ML estimates for possibly hypothetical materials (not first-principles results)

Crystal  Method  Remark  Energy of formation [eV per atom]
In–Ge–Sn–O glass (24.3 at.% In, 11.6 at.% Ge, 1.5 at.% Sn and 62.6 at.% O)  ML-r2SCAN+rVV10  a learned potential made the glass  -1.8
amorphous Al42Hf40Ti18 oxide  ML-r2SCAN+rVV10  a learned potential made the glass  -3.5
InSnGeSe glass (atomic ratio In:Sn:Ge:Se = 44:12:8:36)  ML-r2SCAN+rVV10  a learned potential made the glass  -0.3
amorphous Bi63Y22Zr12Mo3 oxide  ML-r2SCAN+rVV10  a learned potential made the glass  -2.2
TaPSe glass (atomic ratio Ta:P:Se = 9:67:24)  ML-r2SCAN+rVV10  a learned potential made the glass  -0.1
GeAsS glass (atomic ratio Ge:As:S = 21:44:35)  ML-r2SCAN+rVV10  a learned potential made the glass  -0.1
amorphous As29Sb16Se55  ML-r2SCAN+rVV10  a learned potential made the glass  -0.1
Al–Ta–O glass (27.3 at.% Al, 9.1 at.% Ta and 63.6 at.% O)  ML-r2SCAN+rVV10  a learned potential made the glass  -3.2
Sn–Al–In–Mg–O glass (13.4 at.% Sn, 11.9 at.% Al, 7.7 at.% In, 5.4 at.% Mg and 61.6 at.% O)  ML-r2SCAN+rVV10  a learned potential made the glass  -2.3
Hf–La–Si–O glass (25 at.% Hf, 5.5 at.% La, 3.8 at.% Si and 65.8 at.% O)  ML-r2SCAN+rVV10  a learned potential made the glass  -3.7
amorphous Zr58Co22Al20 oxide  ML-r2SCAN+rVV10  a learned potential made the glass  -3.3
CuSe glass (atomic ratio Cu:Se = 26:74)  ML-r2SCAN+rVV10  a learned potential made the glass  0.0